Output of a DFT surrogate for materials that may not exist:

ML-r2SCAN with HSE06's shift run on amorphous Ta₀.₆₃Ge₀.₃₇Ox (remark: a learned potential made the glass; this method failed a lab check) finished: estimated optical band gap (Tauc) = 4.92 eV
ML-r2SCAN with HSE06's shift run on amorphous Sn₀.₇₄In₀.₁₇Si₀.₀₅W₀.₀₄Ox (remark: a learned potential made the glass; this method failed a lab check) finished: estimated optical band gap (Tauc) = 2.56 eV
ML-r2SCAN with HSE06's shift run on amorphous Si-Sr-O-N (cation ratio Si:Sr = 88:12, N/(N+O) = 0.46) (remark: a learned potential made the glass; this method failed a lab check) finished: estimated optical band gap (Tauc) = 5.10 eV
ML-r2SCAN with HSE06's shift run on amorphous Ge₀.₆₃Bi₀.₃₇Ox (remark: a learned potential made the glass; this method failed a lab check) finished: estimated optical band gap (Tauc) = 4.15 eV
ML-r2SCAN with HSE06's shift run on amorphous Sr₀.₆₆Hf₀.₃₄Ox (remark: a learned potential made the glass; this method failed a lab check) finished: estimated optical band gap (Tauc) = 4.82 eV
ML-r2SCAN with HSE06's shift run on amorphous Ge–As–Te–Se (18 at.% Ge, 43 at.% As, 26 at.% Te and 13 at.% Se) (remark: a learned potential made the glass; this method failed a lab check) finished: estimated optical band gap (Tauc) = 0.80 eV
ML-r2SCAN with HSE06's shift run on amorphous Ni41W27Al25B7 oxide (remark: a learned potential made the glass; this method failed a lab check) finished: estimated optical band gap (Tauc) = 4.26 eV
ML-r2SCAN with HSE06's shift run on amorphous Bi₀.₅₂Si₀.₂₈Ti₀.₂Ox (remark: a learned potential made the glass; this method failed a lab check) finished: estimated optical band gap (Tauc) = 3.85 eV
ML-r2SCAN with HSE06's shift run on amorphous Hf72Sr28 oxynitride with 15% N (remark: a learned potential made the glass; this method failed a lab check) finished: estimated optical band gap (Tauc) = 4.13 eV
ML-r2SCAN with HSE06's shift run on amorphous Nb–Ge–Se (13 at.% Nb, 39 at.% Ge and 48 at.% Se) (remark: a learned potential made the glass; this method failed a lab check) finished: estimated optical band gap (Tauc) = 1.06 eV
ML-r2SCAN with HSE06's shift run on amorphous Ni–Sn–Te (41 at.% Ni, 25 at.% Sn and 34 at.% Te) (remark: a learned potential made the glass; this method failed a lab check) finished: estimated optical band gap (Tauc) = 1.40 eV
ML-r2SCAN with HSE06's shift run on amorphous aluminum yttrium oxide (Y/(Al+Y) = 0.49) (remark: a learned potential made the glass; this method failed a lab check) finished: estimated optical band gap (Tauc) = 5.66 eV
ML-r2SCAN with HSE06's shift run on amorphous Ge–Sb–Te (25 at.% Ge, 23 at.% Sb and 52 at.% Te) (remark: a learned potential made the glass; this method failed a lab check) finished: estimated optical band gap (Tauc) = 0.50 eV
ML-r2SCAN with HSE06's shift run on amorphous Si₀.₇₃B₀.₁₅Mg₀.₁₂Ox (remark: a learned potential made the glass; this method failed a lab check) finished: estimated optical band gap (Tauc) = 7.21 eV
ML-r2SCAN with HSE06's shift run on amorphous In₀.₇W₀.₂Hf₀.₁Ox (remark: a learned potential made the glass; this method failed a lab check) finished: estimated optical band gap (Tauc) = 3.45 eV
ML-r2SCAN with HSE06's shift run on amorphous La₀.₆₁Ta₀.₂₅Sr₀.₁₄Ox (remark: a learned potential made the glass; this method failed a lab check) finished: estimated optical band gap (Tauc) = 5.09 eV
ML-r2SCAN with HSE06's shift run on amorphous Si-Sr-O-N (cation ratio Si:Sr = 57:43, N/(N+O) = 0.65) (remark: a learned potential made the glass; this method failed a lab check) finished: estimated optical band gap (Tauc) = 3.96 eV
ML-r2SCAN with HSE06's shift run on amorphous Si₀.₄₆Ta₀.₂₇Zr₀.₂₇Ox (remark: a learned potential made the glass; this method failed a lab check) finished: estimated optical band gap (Tauc) = 5.21 eV
ML-r2SCAN with HSE06's shift run on amorphous Ti₀.₅₁Hf₀.₂₅W₀.₂₄Ox (remark: a learned potential made the glass; this method failed a lab check) finished: estimated optical band gap (Tauc) = 4.04 eV
ML-r2SCAN with HSE06's shift run on amorphous Ge–Sb–Te–Se (26 at.% Ge, 19 at.% Sb, 36 at.% Te and 19 at.% Se) (remark: a learned potential made the glass; this method failed a lab check) finished: estimated optical band gap (Tauc) = 0.68 eV
ML-r2SCAN with HSE06's shift run on amorphous Ge–As–S (31 at.% Ge, 21 at.% As and 48 at.% S) (remark: a learned potential made the glass; this method failed a lab check) finished: estimated optical band gap (Tauc) = 1.48 eV
ML-r2SCAN with HSE06's shift run on amorphous La₀.₃₉Ti₀.₃₄Sc₀.₂₇Ox (remark: a learned potential made the glass; this method failed a lab check) finished: estimated optical band gap (Tauc) = 4.60 eV
ML-r2SCAN with HSE06's shift run on amorphous Ge14Te49S37 (remark: a learned potential made the glass; this method failed a lab check) finished: estimated optical band gap (Tauc) = 0.83 eV
ML-r2SCAN with HSE06's shift run on amorphous Si17Ge5Se71S7 (remark: a learned potential made the glass; this method failed a lab check) finished: estimated optical band gap (Tauc) = 1.80 eV